- Cr1 Cu1 F6 Li1 (C2/c): ML-r2SCAN+U valence-band hole effective mass 16.0 m0
- Ni15Sb2Te2 (Amm2), (010) surface: an ML model of the study of adsorption in HSE06+D4 (starting from r2SCAN's structures) energy of adsorption of CO from the D4-corrected HSE06 hybrid functional -1.53 eV